Estimated by a model fitted to DFT

We ran ML-estimated HSE06 on the 1NN complex of an interstitial Co atom with Si substituting for Ga in beta-Ga2O3 [C2/m] and found that its binding energy at E_F = the host's own trapped hole's level is -0.84 eV.